# A fitted model's guesses for known or invented materials (not simulated directly)

crystal  space group  functional  compressional wave velocity [km s⁻¹]
HfW7  I4/mmm  ML-r2SCAN meta-GGA  5.0
Y3Mg3AgGa2  P-62m  ML-r2SCAN meta-GGA  5.0
CaCuV  P6_3/mmc  ML-r2SCAN meta-GGA  4.8
V3Ge2Mo3Ru2  Fd-3m  ML-r2SCAN meta-GGA  6.6
Ta3WRe2C  Fd-3m  ML-r2SCAN meta-GGA  5.3
BaAl2SiO6  P1  ML-r2SCAN meta-GGA  5.5
Mg2Ta2Al2HgO11  C2/m  ML-r2SCAN meta-GGA  6.1
LiSrVF6  P-31c  ML-r2SCAN meta-GGA  5.4
Ti2CrPt  P4/mmm  ML-r2SCAN meta-GGA  5.3
Nb3GeC2  P6_3/mmc  ML-r2SCAN meta-GGA  6.8
Sm4Be4Ga18Fe3Ni4  P4/mmm  ML-r2SCAN meta-GGA  5.0
Mo6Co5Si7  C2/m  ML-r2SCAN meta-GGA  7.5
La2Ir5Fe4  Im-3m  ML-r2SCAN meta-GGA  4.5
TaNi4Sn  F-43m  ML-r2SCAN meta-GGA  5.2
NaGaGe2Se6  Cc  ML-r²SCAN+rVV10  2.8
Ti2Zn3C  Pmm2  ML-r2SCAN meta-GGA  6.4
BaCuRuO5  P-1  ML-r2SCAN meta-GGA  4.8
SrZr(PO4)2  C2/m  ML-r2SCAN meta-GGA  5.7
CuRu  Pm-3m  ML-r2SCAN meta-GGA  5.6
Pb3Cr2N8  C2  ML-r2SCAN meta-GGA  3.6
YBi(AsO4)2  I-4m2  ML-r2SCAN meta-GGA  5.8
Ni6Zn2Ge  P-62m  ML-r2SCAN meta-GGA  5.3
ScCu2Pd  Pmmn  ML-r2SCAN meta-GGA  4.8
Sc2TcY  Amm2  ML-r2SCAN meta-GGA  4.7
Ba5Al4S11  Pmn2_1  ML-r²SCAN+rVV10  4.3
ScCoNiMg  F-43m  ML-r2SCAN meta-GGA  5.7
SrIrGaAl3  Pmma  ML-r2SCAN meta-GGA  4.8
Li2SrV4O12  P4/nbm  ML-r2SCAN meta-GGA  5.2
Cr2Rh3Ir3  Pm  ML-r2SCAN meta-GGA  5.5
Zr7NbO16  P1  ML-r2SCAN meta-GGA  7.5
Zr2Cu2Si2GeSe6  P-6m2  ML-r²SCAN+rVV10  4.1
LiMn7CdSi7  P6/mmm  ML-r2SCAN meta-GGA  6.8